Estimates, from a fitted model

The room-temperature ML-estimated elastic modulus in MoIO$_4$ is 32 gigapascals.
The room-temperature ML-estimated elastic modulus in ZrHfGeN is 250 gigapascals.